We used a machine-learned model to estimate what the named method would give for every value below; these are not calculations or measurements. Some random noise has been added.

In the ML-r2SCAN+rVV10 description of NiAl(110) on TaN(11-20) (ε-TaN type) with 8.6e14 atoms/cm² of H between them (remark: this method has passed no lab check, and failed one on pairs that react), the work of separation (relaxed separated slabs minus the joined interface, per unit area, with the impurity on its preferred side) is about 0.7 J/m².
Note on B_i–V_O in baddeleyite (zirconium(IV) oxide): pairing energy for neutral defects (positive if bound) with ML-HSE06 is 0.8 eV.
Our ML-r²SCAN estimate of the relaxed work of adhesion for calcium hexaboride-structured YB6(111) coated with CuAu(101), with 3.5e14 atoms/cm² of Cl at the boundary (remark: not checked against measurements) is about 0.1 J/m².
At the ML-HSE06 level, the E_bind for neutral pair from neutral constituents (energy cost of separating the pair) for a complex of zirconium at an interstitial site and palladium at an interstitial site (Zr(i)–Pd(i)) in 2H-tungsten diselenide is 0.66 eV.
Density functional theory with ML-r²SCAN puts the segregation energy per dopant atom for Sb on Si(111) with one C atom in place of a host Si atom at the interface (remark: an idealized interface) at 0.3 eV.
The ML-HSE06 trapping energy (energy released when the neutral cluster binds one more neutral interstitial) for an extra F atom between lattice sites added to a dopant-vacancy complex of composition B4V in diamond cubic Si (Fd3̄m) is 3.2 eV.
The ML-HSE06 functional places the pairing energy (neutral pair from neutral constituents, positive = bound) for Sb on O's site next to interstitial Pt in rutile GeO2 (P42/mnm) at about 3.2 eV.
With ML-HSE06, the complex binding energy (neutral defects, positive means attraction) for the Zn_Ce–Sc_i center in ceria (cerium dioxide) (Fm-3m) is 5.5 eV.
If ML-HSE06 is used for the As_Ca–Na_i complex in cubic CaF2 (Fm-3m, #225), the resulting binding energy (positive if they attract) (between neutral defects) is about 1.7 eV.
The predicted interface segregation energy for Se on the Si sublattice in the interfacial region of HfGe (FeB type)/Si(100) (remark: an idealized interface), using ML-r²SCAN, is -2.2 eV.
The interfacial work of separation that ML-r²SCAN assigns to Pd(111) on Si3N4(10-10) (β-silicon nitride type) with B at a dose of 9.1e14 cm^-2 between them (remark: not checked against measurements) is 2.6 J/m².
The predicted E_bind (neutral defects, energy released on pairing) for Mn on the Ti site adjacent to W in an interstitial position (Mn_Ti–Wᵢ) in rutile (titanium(IV) oxide), using ML-HSE06, is 4.1 eV.
With exchange and correlation described by ML-r²SCAN, the relaxed work of separation for the Pd(001)/rutile-structured RuO2(110) interface after the addition of 1.2e15 atoms/cm² of Zr (remark: not checked against measurements) is 4.6 J/m².
ML-HSE06 | As substituting for O paired with Sb substituting for Sc in cubic scandium sesquioxide | E$_{b}$ (isolated defects minus complex) for neutral pair from neutral constituents | 3.9 eV
Using ML-r2SCAN+rVV10, we find that the interfacial work of separation for an overlayer of NiAl(110) on WSi-terminated W5Si3-structured W5Si3(110) with Cr at a coverage of 0.50 ML at the buried interface (remark: this method has passed no lab check, and failed one on pairs that react) is about 3.4 J/m².
With the ML-HSE06 functional, the binding energy (positive if they attract) (between neutral defects) for Te on O's site next to Te on O's site in Cu2O (Pn-3m) works out to -0.17 eV.
